Within ML-r2SCANh, SbGa3O6 (C2) (remark: without LO-TO splitting) is found to have a highest phonon wavenumber at q = 0 (without LO–TO splitting) of 835 cm-1.
spinel magnesium scandium sulfide was studied in ML-r²SCAN (remark: without LO-TO splitting), where its highest phonon wavenumber at q = 0 (without LO–TO splitting) equals 378 cm-1.
Within ML-r²SCAN, CaAuAlO4 (R-3) (remark: without LO-TO splitting) is found to have a highest phonon wavenumber at q = 0 (without LO–TO splitting) of 792 cm-1.
La2I5 (P21/m) was studied in ML-r2SCAN+rVV10 (remark: without LO-TO splitting), where its highest phonon wavenumber at q = 0 (without LO–TO splitting) equals 150 cm-1.
ZrZn (Cmcm) was studied in ML-r²SCAN (remark: without LO-TO splitting), where its highest phonon wavenumber at q = 0 (without LO–TO splitting) equals 222 cm-1.
Within ML-r2SCANh, InSi4B15O19 (P21/m) (remark: without LO-TO splitting) is found to have a highest phonon wavenumber at q = 0 (without LO–TO splitting) of 1573 cm-1.
Within ML-r2SCAN+rVV10, K8WSe6 (R-3) (remark: without LO-TO splitting) is found to have a highest phonon wavenumber at q = 0 (without LO–TO splitting) of 215 cm-1.
ZnTb2CdO5 (P4/mbm) was studied in ML-r²SCAN (remark: without LO-TO splitting), where its highest phonon wavenumber at q = 0 (without LO–TO splitting) equals 652 cm-1.
Within ML-r²SCAN, Ag2CrCO2F6 (P-1) (remark: without LO-TO splitting) is found to have a highest phonon wavenumber at q = 0 (without LO–TO splitting) of 1846 cm-1.
Li2Al8Ag6Te3Se9S4 (P-1) was studied in ML-r²SCAN (remark: without LO-TO splitting), where its highest phonon wavenumber at q = 0 (without LO–TO splitting) equals 458 cm-1.
Mg8CdIr7F48 (R-3) was studied in ML-r²SCAN (remark: without LO-TO splitting), where its highest phonon wavenumber at q = 0 (without LO–TO splitting) equals 678 cm-1.
Zn3SeS2 (Cc) was studied in ML-r2SCAN+rVV10 (remark: without LO-TO splitting), where its highest phonon wavenumber at q = 0 (without LO–TO splitting) equals 318 cm-1.
In4Mn2O9 (P-3c1) was studied in ML-r2SCAN+U (remark: without LO-TO splitting), where its highest phonon wavenumber at q = 0 (without LO–TO splitting) equals 646 cm-1.
Within ML-r²SCAN, CrRh3 (Pm-3m) (remark: without LO-TO splitting) is found to have a highest phonon wavenumber at q = 0 (without LO–TO splitting) of 229 cm-1.
Within ML-r²SCAN, Cs2Sc(HAsO3)2Cl (P-3m1) (remark: without LO-TO splitting) is found to have a highest phonon wavenumber at q = 0 (without LO–TO splitting) of 2743 cm-1.
Within ML-r2SCAN+rVV10, Ba2ScSbTe5 (P-31m) (remark: without LO-TO splitting) is found to have a highest phonon wavenumber at q = 0 (without LO–TO splitting) of 230 cm-1.